* NiSc2S3 (C2/c): ML-HSEsol static dielectric constant 21
* elpasolite Cs₂KLuF₆: ML-r²SCAN static dielectric constant 8
* Ca₃Yb₄O₉ (Cmm2): ML-r²SCAN static dielectric constant 18
* barium thiocyanate (P321): ML-r²SCAN static dielectric constant 6.4